Crystal  Theory  Remark  Barrier height ΦBn [eV]
interface between La₅Si₃ and c-BN(001)  ML-r²SCAN with HSE06 band edges  this method failed a lab check  3.4
interface between MgEr and Si(111)  ML-r²SCAN with HSE06 band edges  this method failed a lab check; 4f levels left out  0.3
interface between TiRh₃ and Si(001), with Mo segregated at the interface  ML-r²SCAN with HSE06 band edges  this method failed a lab check  0.6
interface between TaIr and 6H-SiC(000-1)  ML-r²SCAN with HSE06 band edges  this method failed a lab check  0.9
RuB2 on Ga2AsSb(001)  ML-r²SCAN with HSE06 band edges  this method failed a lab check  0.1
interface between ScSi and GaN(10-10)  ML-r²SCAN with HSE06 band edges  this method failed a lab check  0.9
interface between Nb₃Ir and β-Ga₂O₃(100)  ML-r²SCAN with HSE06 band edges  this method failed a lab check  0.3
interface between Zr₃Si₂ and AlGaN₂(10-10)  ML-r²SCAN with HSE06 band edges  this method failed a lab check  1.5
interface between Na and GaN(000-1)  ML-r²SCAN with HSE06 band edges  this method failed a lab check  2.3
interface between MoNi₃ and In₂AsP(110)  ML-r²SCAN with HSE06 band edges  this method failed a lab check  -0.1
Pd3B on O-terminated diamond(110)  ML-r²SCAN with HSE06 band edges  this method failed a lab check  3.3
RuB2 on β-Ga2O3(-201)  ML-r²SCAN with HSE06 band edges  this method failed a lab check  -0.1